Worth remembering: AgCl0.94Br0.06 has an ML-estimated thermal conductivity κ of 0.0130 W/(cm K).

Worth remembering: Ho1.97Ni0.03O3 has an ML-estimated thermal conductivity κ of 0.069 W/(cm K).

Worth remembering: Mn3Y2Al has an ML-estimated thermal conductivity κ of 0.0298 W/(cm K).

Worth remembering: Mg0.04Co0.96Se has an ML-estimated thermal conductivity κ of 0.057 W/(cm K).

Worth remembering: HfSnAs2 has an ML-estimated thermal conductivity κ of 0.073 W/(cm K).